Zr₂N₂Se (space group No. 194), O dopant on a N site by ML-r²SCAN with HSE06 band edges (remark: further charges may be stable) => charge-state transition level (0/−1) referenced to the VBM 1.56 eV
In2AlSb3 (space group I-4m2), In vacancy by ML-r²SCAN+rVV10 with HSE06 band edges (remark: further charges may be stable) => charge-state transition level (0/−1) referenced to the VBM 0.10 eV
CuMg₂GaS₄ (space group No. 121), N dopant on a S site by ML-HSE06 (remark: further charges may be stable) => charge-state transition level (0/−1) referenced to the VBM 1.03 eV
Ag₂SnTeS₂ (space group No. 44), Cl dopant on a S site by ML-HSE06 (remark: further charges may be stable) => charge-state transition level (0/−1) referenced to the VBM 0.80 eV
Sb₄(As₂Se₆)₃ (space group No. 14), C dopant on a Se site by ML-r²SCAN+rVV10 with HSE06 band edges (remark: further charges may be stable) => charge-state transition level (0/−1) referenced to the VBM 0.67 eV
Te (space group P3121), F on Te's site by ML-r²SCAN+rVV10 with HSE06 band edges (remark: further charges may be stable) => charge-state transition level (0/−1) referenced to the VBM 0.21 eV
KSnPS₄ (space group No. 14), Sb dopant on a Sn site by ML-r²SCAN with HSE06 band edges (remark: further charges may be stable) => charge-state transition level (0/−1) referenced to the VBM 1.70 eV
Ag₂InAlTe₄ (space group No. 82), Mg dopant on an Al site by ML-r²SCAN+rVV10 with HSE06 band edges (remark: further charges may be stable) => charge-state transition level (0/−1) referenced to the VBM 0.04 eV
Sn2O(CN2) (space group Pccn), Dy on Sn's site by ML-HSE06 (remark: further charges may be stable; 4f levels left out) => charge-state transition level (0/−1) referenced to the VBM 1.78 eV
CaV₂O₆ (space group No. 12), C dopant on an O site by ML-r²SCAN with HSE06 band edges (remark: further charges may be stable) => charge-state transition level (0/−1) referenced to the VBM 3.38 eV
AgCuCdSiSe₄ (space group No. 82), Se vacancy by ML-r²SCAN with HSE06 band edges (remark: further charges may be stable) => charge-state transition level (0/−1) referenced to the VBM 1.33 eV
Bi₃InSn₂Se₈ (space group No. 12), C dopant on a Bi site by ML-HSE06 (remark: further charges may be stable) => charge-state transition level (0/−1) referenced to the VBM 0.10 eV
TbTaO4 (space group C2/c), Y on Ta's site by ML-r²SCAN with HSE06 band edges (remark: further charges may be stable; 4f levels left out) => charge-state transition level (0/−1) referenced to the VBM 0.96 eV
SrSn₂O₄ (space group No. 66), Sn-on-O antisite by ML-r²SCAN with HSE06 band edges (remark: further charges may be stable) => charge-state transition level (0/−1) referenced to the VBM 1.87 eV
Ca₂GeO₄ (space group No. 139), Tb dopant on a Ge site by ML-HSE06 (remark: further charges may be stable; 4f levels left out) => charge-state transition level (0/−1) referenced to the VBM 0.70 eV
Ag₃AsS₄ (space group No. 31), P dopant on a S site by ML-HSE06 (remark: further charges may be stable) => charge-state transition level (0/−1) referenced to the VBM 0.93 eV